ML-DFT-r2SCAN gives Cu with S in solid solution (550 K) a Gibbs free energy of grain boundary segregation of -0.99 eV.
ML-DFT-r2SCAN gives the (102) surface of F2BeSiSe4 (I-42m) a VBM depth below vacuum of 5.93 eV.
ML-HSE06+SOC gives the SiGe (Ge fraction 0.125)/SiGe (Ge fraction 0.4375) interface grown on GaAs(001) (remark: this method failed a lab check) a barrier height for holes going from Si0.875Ge0.125 to Si0.5625Ge0.4375 of -0.15 eV.
ML-r²SCAN+rVV10 predicts that amorphous Ti69Zn15Ta16 oxide (remark: a learned potential made the glass) has a modulus of elasticity in tension of 114 GPa.